According to ML-HSE, YbCu3Mn4O12 (space group Im-3) has a predicted band gap of 0.00 eV.
At the ML-DD-r2SCANH with spin-orbit coupling level, Tl$_{2}$Ge$_{2}$O$_{3}$ (space group R$\bar{3}$m, #166) shows a predicted band gap of 1.33 eV.
At the ML-HSE level, the platinum gold molybdenum oxide PtAu$_{2}$MoO$_{6}$ (space group C2, #5) shows a predicted band gap of 1.41 eV.
According to ML-HSE, HfZr$_{2}$Ga$_{3}$Cu$_{6}$Se$_{12}$ (space group P4/nmm, #129) has a predicted band gap of 0.00 eV.
At the ML-G0W0 with spin-orbit coupling level, the magnesium cadmium telluride Mg$_{3}$Cd$_{7}$Te$_{11}$ (space group P$\bar{4}$n2, #118) shows a predicted band gap of 1.84 eV.
At the ML-HSE level, As3F3FrMg (space group Pccn) shows a predicted band gap of 1.83 eV.
According to ML-DD-r2SCANH with spin-orbit coupling, the barium cadmium tin oxide Ba$_{3}$CdSn$_{4}$O$_{12}$ (space group R3, #146) has a predicted band gap of 3.89 eV.
At the ML-HSE level, GeRu$_{2}$O$_{5}$ (space group Pmn2$_{1}$, #31) shows a predicted band gap of 0.67 eV.
At the ML-HSE level, Na$_{2}$FeGaSi$_{4}$O$_{12}$ (space group C2, #5) shows a predicted band gap of 4.36 eV.
According to ML-HSE, Cd$_{5}$TeSe$_{4}$ (space group R3m, #160) has a predicted band gap of 0.78 eV.
According to ML-HSE, Fr4Mn3Cu3Te8 (space group P21/c) has a predicted band gap of 0.88 eV.
At the ML-HSE level, Ag$_{2}$SbSe$_{2}$S (space group Cmc2$_{1}$, #36) shows a predicted band gap of 0.00 eV.
At the ML-HSE level, the rubidium indium iodide Rb$_{2}$InI$_{3}$ (space group C2/m, #12) shows a predicted band gap of 3.59 eV.
According to ML-HSE, Ga$_{3}$AsSe$_{3}$ (space group Pmn2$_{1}$, #31) has a predicted band gap of 1.39 eV.
At the ML-G0W0 with spin-orbit coupling level, Ba$_{2}$TeS$_{3}$ (space group C2/c, #15) shows a predicted band gap of 2.24 eV.
At the ML-HSE06 with spin-orbit coupling level, LuHf$_{2}$Pt$_{3}$Sn$_{2}$Bi (space group I$\bar{4}$m2, #119) shows a predicted band gap of 0.67 eV.